Estimates for ideal, clean interfaces

Q: What does ML-r²SCAN+rVV10 give for Os(0001) on top of Mo-terminated SrMoO₃(001) (cubic perovskite structure) (remark: this method has passed no lab check, and failed one on pairs that react)?
A: The work of separation is 2.9 J/m².

Task: estimate the ML-r²SCAN+rVV10 result for a TaSb₂(201̄) [C2/m]/Zr₂Ni(211) [I4/mcm] stack.
Answer: work of separation 2.7 J/m²